Learned estimates of DFT results for real and hypothetical materials

Rb3P4RhO13 (P2), (10-1) surface plane
functional: ML-r²SCAN
ionization energy: 5.10 eV

V2PtN (R-3m), (01-15) surface
functional: ML-r²SCAN
E_vac − E_F: 4.13 eV

Ag2ZnGeTe3S (Cm), (100) surface plane
functional: ML-r²SCAN
surface formation energy: 0.30 J/m2

IrSn2 on GaP(110)
functional: ML-r²SCAN
interface energy per unit area: 1.01 J/m2

Pt3Pb in contact with Si(111), with Ba segregation
functional: ML-r²SCAN
interface energy per unit area: -1.94 J/m2

cubic CeO2(111)/cubic ScB12(111)
functional: ML-r2SCAN+rVV10
remark: this method failed a lab check
work of separation (WoS): 2.64 J/m2

Y3ScO6 (R-3), Mg on Y's site
functional: ML-DD-RSH-CAM
remark: further charges may be stable
(1−/0) charge transition level above the VBM: 2.22 eV

MgGaAl4 (Cmcm), (001) surface
functional: ML-r²SCAN
E_vac − E_F: 4.10 eV